# Machine-learning estimates for real and hypothetical materials

Q: What does ML-r2SCAN meta-GGA give for the neutral O vacancy in ZnSnO₃ [C2/c] (O-rich)?
A: The Δμ_tot is 0.00 μ_B.

Task: estimate the ML-r2SCAN meta-GGA result for the neutral vanadium vacancy in AuVO₃ [Imma] (V-rich).
Answer: Δμ_tot 1.23 μ_B

Task: estimate the ML-r2SCAN meta-GGA result for the neutral Ca vacancy in Ca₃(SeO₃)₂Cl₂ [C2] (Ca-rich).
Answer: Δμ_tot 0.34 μ_B

Task: estimate the ML-r2SCAN meta-GGA result for the neutral F vacancy in bastnäsite La(CO₃)F (F-rich).
Answer: Δμ_tot 1.04 μ_B

Task: estimate the ML-r2SCAN meta-GGA result for the neutral Ru vacancy in Nd₂Ru₂O₇ [P31m] (Ru-rich) (remark: 4f moments left out).
Answer: Δμ_tot 2.16 μ_B

Task: estimate the ML-r2SCAN meta-GGA result for the neutral O vacancy in BaIrO₃ [C2/m] (O-rich).
Answer: Δμ_tot 0.04 μ_B

Task: estimate the ML-r2SCAN+rVV10 result for the neutral La vacancy in La₂NiP [Pnma] (La-rich).
Answer: Δμ_tot 0.00 μ_B

Q: What does ML-r2SCAN meta-GGA give for the neutral O vacancy in Zn₂Y₂O₅ [R3m] (O-rich)?
A: The Δμ_tot is 0.00 μ_B.